Learned estimates of DFT results for real and hypothetical materials:

| compound | symmetry | functional | result |
|---|---|---|---|
| CoIr7 | Fm-3m | ML-HSE06 | estimated band gap 0.00 eV |
| orthorhombic CsK$_3$Rb$_2$Cl$_6$ | Aem2 | ML-r2SCAN+rVV10 | mean electron effective mass 0.45 electron masses |